Estimates, from a fitted model

For each compound: ML-estimated thermal conductivity [W/(m K)]; ML-estimated linear thermal expansion coefficient [10⁻⁶ K⁻¹]
InAs₀.₉₄P₀.₀₆: 11.9 5.1
Cd0.09Zn0.91Te: 4.95 8.2
Ge₃Y₄: 1.69 11.7
MgGeN₂Sm₀.₀₀₆Eu₀.₀₁₄O₀.₀₃: 18.4 4.5
ZnTl₄Al₆Se₉S₃: 0.63 12.6
Cs2In2HgSb2Te8: 0.333 22.1
HGaCl₄: 1.23 28.4
BiLiTe₂: 0.70 23.8
Ag₇KGe₂O₈: 0.89 13.2
FeZn₄Tb: 15.5 15.5
In0.25Al0.75N: 20.1 4.4
PdSe₁.₆₁Te₀.₃₉ (C2/c): 2.54 8.9
Ga₂NbLi₅O₈: 2.06 16.5
Li2GeSe3: 2.30 13.0
La2Tb2WO9: 1.29 8.5
Sc₂BaSe₄: 1.54 13.5
Zn₀.₉₈Cd₀.₀₂Te (F4̄3m): 8.2 8.2
GeAg₄S₄ (P4̄2₁c): 0.273 15.0
Si₃N₃.₇Cl₀.₀₁O₀.₂₂: 34.9 2.7
Cs₃Sb₀.₉₇P₀.₀₃: 0.456 39.9
NiInSb: 40.0 15.2
MgSiN₁.₈S₀.₂Yb₀.₀₂O₀.₀₃: 9.8 5.2
Cd₀.₉₃Be₀.₀₇Te: 2.28 6.0
Al₀.₀₃Ga₀.₉₇N: 61 4.0
ErY₃Ca₄O₁₀: 1.85 10.2
YPSe₄: 1.99 12.2
Sc₃YF₁₂: 5.2 -1.4
Ge0.01Sn0.99S2: 4.05 11.3
Yb₂Ge₂S₇: 1.69 9.6
KAlI5Cl: 0.448 36.6
ScRbTe₂: 1.50 19.1
Nb₃Ta₂MgKO₁₄: 1.77 5.0